Surrogate-model predictions

ML-hybrid DFT (HSE06) run on CaF2 (Fm-3m), Si on Ca's site next to a vacancy of F finished: association energy (Si_Ca^{×} + Vac_F^{•} → (Si_Ca–Vac_F)^{•}, energy cost of separating the pair) = 0.78 eV